Ba7Cu4O21Tc6 (P-1)
functional: ML-r²SCAN+U
predicted band gap: 0.99 eV

As14MgNa4 (P1)
functional: ML-r²SCAN
predicted band gap: 1.35 eV